Surrogate-model predictions

{"compound": "TiN (100) (Fm-3m)/Ca4As2O (101) (I4/mmm) junction", "method": "ML-r2SCAN+rVV10", "remark": "this method failed a lab check: work of separation", "work of separation [J/m²]": 0.83}
{"compound": "Na3Sb (0001) (P63/mmc)/CdTe (110) (F-43m) junction", "method": "ML-r2SCAN+rVV10", "work of separation [J/m²]": 0.5}
{"compound": "Sr (0001) (P63/mmc)/YAg (100) (Pm-3m) junction", "method": "ML-r2SCAN+rVV10", "work of separation [J/m²]": 1.68}
{"compound": "HoTl (100) (Pm-3m)/Fe (110) (Im-3m) junction", "method": "ML-r2SCAN+rVV10", "work of separation [J/m²]": 3.38}
{"compound": "TiRu (100) (Pm-3m)/CdSe (11-20) (P63mc) junction", "method": "ML-r2SCAN+rVV10", "remark": "this method failed a lab check: work of separation", "work of separation [J/m²]": 1.97}
{"compound": "Fm-3m Pt(111) on Fd-3m PrPt2(111)", "method": "ML-r2SCAN+rVV10", "work of separation [J/m²]": 4.25}
{"compound": "RuAl (100) (Pm-3m)/CdS (110) (F-43m) junction", "method": "ML-r2SCAN+rVV10", "remark": "this method failed a lab check: work of separation", "work of separation [J/m²]": 2.56}
{"compound": "Ni3P (101) (I-4)/Na3P (10-10) (P63/mmc) junction", "method": "ML-r2SCAN+rVV10", "remark": "this method failed a lab check: work of separation", "work of separation [J/m²]": 1.45}
{"compound": "Sc5Si3 (10-10) (P63/mcm)/AgLaOS (102) (P4/nmm) junction", "method": "ML-r2SCAN+rVV10", "remark": "this method failed a lab check: work of separation", "work of separation [J/m²]": 2.2}
{"compound": "AlB2 (10-12) (P6/mmm)/Mn5Ge3 (10-10) (P63/mcm) junction", "method": "ML-r2SCAN+rVV10", "work of separation [J/m²]": 2.38}
{"compound": "Fm-3m Co(111) on Fm-3m NaF(100)", "method": "ML-r2SCAN+rVV10", "remark": "this method failed a lab check: work of separation", "work of separation [J/m²]": 0.38}
{"compound": "V3Ge (110) (Pm-3n)/Si (110) (Fd-3m) junction", "method": "ML-r2SCAN+rVV10", "remark": "this method failed a lab check: work of separation", "work of separation [J/m²]": 4.93}
{"compound": "YPt2 (100) (Fd-3m)/Ni3Si (100) (Pm-3m) junction", "method": "ML-r2SCAN+rVV10", "work of separation [J/m²]": 3.71}
{"compound": "Ag (100) (Fm-3m)/Ag2SiS3 (001) (P21/c) junction", "method": "ML-r2SCAN+rVV10", "remark": "this method failed a lab check: work of separation", "work of separation [J/m²]": 0.9}
{"compound": "Bi (0001) (R-3m)/MoSe2 (0001) (P63/mmc) junction", "method": "ML-r2SCAN+rVV10", "remark": "this method failed a lab check: work of separation", "work of separation [J/m²]": 0.36}
{"compound": "SmRh (100) (Pm-3m)/TaSb2 (20-1) (C2/m) junction", "method": "ML-r2SCAN+rVV10", "work of separation [J/m²]": 2.83}
{"compound": "PdAs2 (100) (Pa-3)/Ta (100) (Im-3m) junction", "method": "ML-r2SCAN+rVV10", "work of separation [J/m²]": 3.88}
{"compound": "TaC (100) (Fm-3m)/AuZn (110) (Pm-3m) junction", "method": "ML-r2SCAN+rVV10", "work of separation [J/m²]": 1.82}
{"compound": "NdGa2 (0001) (P6/mmm)/ZrSe2 (0001) (P-3m1) junction", "method": "ML-r2SCAN+rVV10", "remark": "this method failed a lab check: work of separation", "work of separation [J/m²]": 1.73}
{"compound": "Ti3Se4 (10-10) (P63/m)/ZrGe (001) (Pnma) junction", "method": "ML-r2SCAN+rVV10", "work of separation [J/m²]": 1.46}
{"compound": "P63/mmc Ti3SiC2(0001) on P63/m Ba4Ta2O9(0001)", "method": "ML-r2SCAN+rVV10", "remark": "this method failed a lab check: work of separation", "work of separation [J/m²]": 0.6}
{"compound": "Ta2N (10-10) (P-31m)/Zr2Ni (101) (I4/mcm) junction", "method": "ML-r2SCAN+rVV10", "work of separation [J/m²]": 4.39}
{"compound": "TiN (100) (Fm-3m)/NiMnSb (100) (F-43m) junction", "method": "ML-r2SCAN+rVV10", "work of separation [J/m²]": 2.95}
{"compound": "TaB2 (10-11) (P6/mmm)/Sb2Te3 (0001) (R-3m) junction", "method": "ML-r2SCAN+rVV10", "remark": "this method failed a lab check: work of separation", "work of separation [J/m²]": 0.74}
{"compound": "SiO2 (10-10) (P3221)/BiAlO3 (11-20) (R3c) junction", "method": "ML-r2SCAN+rVV10", "work of separation [J/m²]": 3.14}
{"compound": "P63/mcm Sc5Ge3(0001) on P-3m1 La2O3(0001)", "method": "ML-r2SCAN+rVV10", "remark": "this method failed a lab check: work of separation", "work of separation [J/m²]": 1.54}
{"compound": "P6/mmm NbAu2(10-10) on Pnma GdAlO3(110)", "method": "ML-r2SCAN+rVV10", "remark": "this method failed a lab check: work of separation", "work of separation [J/m²]": 2.58}
{"compound": "Hf2N2S (0001) (P-3m1)/CaSnO3 (0001) (R-3) junction", "method": "ML-r2SCAN+rVV10", "work of separation [J/m²]": 0.58}
{"compound": "Re (10-10) (P63/mmc)/Ni2In3 (10-10) (P-3m1) junction", "method": "ML-r2SCAN+rVV10", "work of separation [J/m²]": 4.18}
{"compound": "ZrTe2 (0001) (P-3m1)/NaBr (100) (Fm-3m) junction", "method": "ML-r2SCAN+rVV10", "remark": "this method failed a lab check: work of separation", "work of separation [J/m²]": 0.18}
{"compound": "BiSe2 (100) (C2/m)/CdSe (110) (F-43m) junction", "method": "ML-r2SCAN+rVV10", "work of separation [J/m²]": 0.77}
{"compound": "Cmcm Fe3Al2Si4(010) on P63/mmc Hf(10-11)", "method": "ML-r2SCAN+rVV10", "work of separation [J/m²]": 3.97}